According to ML-r2SCAN, B₄CMo₅ (P4̄m2) has an estimated band gap of 0.00 eV. According to ML-r2SCAN, the La-Sr-Ag-Au compound La₂Sr₄AgAu (Amm2) has an estimated band gap of 0.00 eV. At the ML-r2SCAN level, NaSiSr₃Te₃ (Pban) shows an estimated band gap of 1.32 eV. At the ML-r2SCAN+rVV10 level, potassium sodium ruthenium chloride (KNaRuCl₆) (P3̄1c) shows an estimated band gap of 0.41 eV. According to ML-r2SCAN+rVV10, BeCs₂SiTe₄ (Fddd) has an estimated band gap of 1.62 eV. At the ML-r2SCAN level, CdGa₆Sc₈Tl₃Y (P3̄m1) shows an estimated band gap of 0.00 eV. According to ML-r2SCAN, Zr6Ti12Zn4Ga2B3 (I-4m2) has an estimated band gap of 0.00 eV. At the ML-r2SCAN level, La4ZnAuN (Pm) shows an estimated band gap of 0.00 eV.